This document contains no calculations or measurements, only machine-learned estimates of what each named method would give. Some random noise has been added.

With ML-estimated HSE06, the interstitial trapping energy for a single O interstitial attached to a vacancy whose nearest neighbours include four B in silicon (remark: all defects neutral) is 2.0 eV.
System: As on the Si sublattice at the interface of Bi (arsenic type) on Si(001) (remark: an idealized interface); functional: ML-estimated r2SCAN; energy of segregation (dopant at the optimal interface site minus dopant in the semiconductor): about -0.62 eV.
The value we adopt for the ML-estimated r2SCAN segregation energy per atom (most stable interface position minus a position inside the semiconductor) of one S atom in place of a host Si atom in the interfacial region of amorphous SrO/SiGe(001) (remark: an idealized interface; a learned potential made the glass) is about -1.2 eV.
With the ML-estimated HSE06 functional, the binding energy for hafnon, HfSiO4 with substitutional As on the O site sitting right next to the Sb-on-Si substitution (remark: all defects neutral) works out to about 4.3 eV.
Modelling Sb substituting for Si at the buried interface of Ni2Ga3-covered Si(001) (remark: an idealized interface) with ML-estimated r2SCAN, one finds that the interfacial segregation energy is -0.90 eV.
Method: ML-estimated r2SCAN; property: bulk-to-interface segregation energy; structure: an interstitial O atom at the Ta5Si3/Ge(001) interface (remark: an idealized interface); value: -1.5 eV.
ML-estimated r2SCAN work of separation for tetragonal zirconia-type HfO2(101) coated with CuPd(110), with 0.86 ML of S at the boundary (remark: not checked against measurements): 0.24 J/m2.
When the nearest-neighbour pair of a single Au atom replacing Hf and Nb occupying one Hf site in polar orthorhombic HfO2 (remark: all defects neutral) is treated with ML-estimated HSE06, the defect-defect binding energy is about 3.9 eV.
